Rh₅ZrCu₄ (P4/mmm) by ML-DFT-r2SCAN => absorption cross section per particle volume (C_abs/V) for a small sphere immersed in water, 700 to 1350 nm 4.3 μm²/μm³